Estimates for ideal, clean interfaces

compound & method & interfacial work of separation [J/m2] \\
\hline
cubic Nb3Sn(100) deposited on orthorhombic MoGe2(101) & surrogate r2SCAN+rVV10 & 3.68 \\
Cmcm YSi(001) on Pm-3m FeCo(110) & surrogate r2SCAN+rVV10 & 2.81 \\